Neural-network predictions for real and hypothetical materials (not first-principles results):

crystal & symmetry & system & functional & remark & (0/+) level relative to the valence band maximum [eV] \\
\hline
Rb₃TiAl₂TeAsSe₈ & P1̄, No. 2 & substitutional O impurity at the Se site & ML-DFT-HSE06 & further charges may be stable & 0.17 \\
ScNbO₄ & Pnc2, No. 30 & substitutional F impurity at the O site & ML-r²SCAN with HSE06 band edges & further charges may be stable & 4.11 \\
BeCdSn₂As₄ & I4̄2d, No. 122 & antisite Sn on the Be sublattice & ML-DFT-HSE06 & further charges may be stable & 0.81 \\
AgPtSbS₃ & P2₁2₁2₁, No. 19 & substitutional Cu impurity at the Pt site & ML-r²SCAN with HSE06 band edges & further charges may be stable & 0.41 \\
SnTeS & P3m1, No. 156 & substitutional Sb impurity at the Sn site & ML-DFT-HSE06 & further charges may be stable & 0.55 \\
argyrodite Ag₈GeS₆ & - & substitutional Br impurity at the S site & ML-DFT-HSE06 & further charges may be stable & 1.56 \\
C₆H₅K₂NaO₇ & P1̄, No. 2 & substitutional As impurity at the C site & ML-DFT-HSE06 & further charges may be stable & 3.10 \\
Cd₃Te₂Se & Cc, No. 9 & substitutional F impurity at the Se site & ML-DFT-HSE06 & further charges may be stable & 1.44 \\
Ba₄MgSi₂N₆ & Fddd, No. 70 & vacant N site & ML-DD-RSH-CAM & further charges may be stable & 2.64 \\
BaMgCdHgSe₄ & I4̄2m, No. 121 & substitutional Al impurity at the Mg site & ML-r²SCAN+rVV10 with HSE06 band edges & further charges may be stable & 1.79 \\
TlNi₂SbO₆ & R3, No. 146 & substitutional Pb impurity at the Tl site & ML-r²SCAN with HSE06 band edges & further charges may be stable & 1.85 \\
Hf₁₅SiO₃₂ & Im3̄m, No. 229 & antisite Si on the O sublattice & ML-DD-RSH-CAM & further charges may be stable & 4.50 \\